Estimated by a model fitted to DFT

- Pm-3m ZrRh3(111) on Pm-3m TmAu(111): ML-r²SCAN+rVV10 work of separation 3.3 J/m²
- Ir$_{3}$Si(110) grown on CaCN$_{2}$(01-12): ML-r²SCAN+rVV10 (remark: this method failed a lab check: work of separation) work of separation 1.35 J/m²
- PrMg$_{2}$(110) grown on Dy$_{2}$O$_{3}$(110): ML-r²SCAN+rVV10 (remark: this method failed a lab check: work of separation) work of separation 1.7 J/m²
- ZrRh$_{3}$(100) grown on BiInO$_{3}$(110): ML-r²SCAN+rVV10 (remark: this method failed a lab check: work of separation) work of separation 1.66 J/m²
- BaO$_{2}$(001) grown on NaLuS$_{2}$(10-14): ML-r²SCAN+rVV10 work of separation 1.09 J/m²
- Pb(100) grown on SrTiO$_{3}$(100): ML-r²SCAN+rVV10 (remark: this method failed a lab check: work of separation) work of separation 0.57 J/m²
- Ba$_{2}$PCl(01-12) grown on YCuS$_{2}$(001): ML-r²SCAN+rVV10 work of separation 0.64 J/m²
- OsSi(100) grown on MgO(100): ML-r²SCAN+rVV10 work of separation 1.16 J/m²
- P63/mmc AuSn(10-10) on Fm-3m LiI(111): ML-r²SCAN+rVV10 (remark: this method failed a lab check: work of separation) work of separation 0.37 J/m²
- HfB$_{2}$(11-20) grown on Ca$_{2}$SnO$_{4}$(010): ML-r²SCAN+rVV10 (remark: this method failed a lab check: work of separation) work of separation 3.15 J/m²
- WSi$_{2}$(101) grown on Ta(110): ML-r²SCAN+rVV10 work of separation 4.61 J/m²
- P63/mmc Lu(10-10) on I4/mmm ZrAl3(001): ML-r²SCAN+rVV10 work of separation 2.98 J/m²
- ThSiO$_{4}$(110) grown on CaCrO$_{4}$(110): ML-r²SCAN+rVV10 work of separation 0.94 J/m²
- Cmcm CaAg(010) on Fm-3m Co(110): ML-r²SCAN+rVV10 work of separation 2.2 J/m²
- FeCo(110) grown on GaGeTe(0001): ML-r²SCAN+rVV10 (remark: this method failed a lab check: work of separation) work of separation 0.92 J/m²
- W(110) on top of LiYF$_{4}$(101): ML-r²SCAN+rVV10 (remark: this method failed a lab check: a work of adhesion's change between two substrates) work of separation 0.58 J/m²
- Pm-3m VRh3(100) on R-3m NaN3(01-12): ML-r²SCAN+rVV10 (remark: this method failed a lab check: work of separation) work of separation 0.89 J/m²
- SrTiO$_{3}$(110) grown on Sr$_{2}$PdO$_{3}$(001): ML-r²SCAN+rVV10 work of separation 0.76 J/m²
- Fm-3m Pt(111) on I4/mcm Ta2B(101): ML-r²SCAN+rVV10 work of separation 5.7 J/m²
- rhombohedral MoS$_{2}$(0001) grown on Na$_{3}$Sb(10-10): ML-r²SCAN+rVV10 work of separation 0.34 J/m²
- Si$_{3}$Ge(110) [diamond structure (100)] grown on WO$_{3}$(001): ML-r²SCAN+rVV10 work of separation 1.72 J/m²
- Cr$_{2}$AlC(0001) grown on Pd$_{3}$Sn(100): ML-r²SCAN+rVV10 work of separation 4.84 J/m²
- TiGa$_{3}$(001) grown on Hf(10-10): ML-r²SCAN+rVV10 work of separation 3.66 J/m²
- RbAlF$_{4}$(001) grown on Ca$_{3}$VN$_{3}$(100): ML-r²SCAN+rVV10 work of separation 0.4 J/m²
- GaSb(100) grown on AlSb(100): ML-r²SCAN+rVV10 work of separation 2.08 J/m²
- ZrRh$_{3}$(100) grown on Cu$_{3}$VS$_{4}$(100): ML-r²SCAN+rVV10 (remark: this method failed a lab check: work of separation) work of separation 2.09 J/m²
- I41md NbP(001) on F-43m CdTe(100): ML-r²SCAN+rVV10 (remark: this method failed a lab check: work of separation) work of separation 2.37 J/m²
- V$_{3}$Sn(100) grown on ScN(100): ML-r²SCAN+rVV10 (remark: this method failed a lab check: work of separation) work of separation 2.26 J/m²
- Fm-3m HoTe(100) on I4/mmm TiAl3(001): ML-r²SCAN+rVV10 work of separation 1.6 J/m²
- Pm-3n Mo3Ge(100) on P-3m1 Sm2O2S(0001): ML-r²SCAN+rVV10 (remark: this method failed a lab check: work of separation) work of separation 1.79 J/m²
- V$_{3}$Sb(110) grown on Na(110): ML-r²SCAN+rVV10 work of separation 1.25 J/m²
- BaGeO$_{3}$(001) grown on rhombohedral GeTe(11-20): ML-r²SCAN+rVV10 work of separation 0.45 J/m²